* orthorhombic As2Br3Cd4Cs5Te2 (space group Pmmm): ML-r2SCAN+rVV10 E_form -1.13 eV atom⁻¹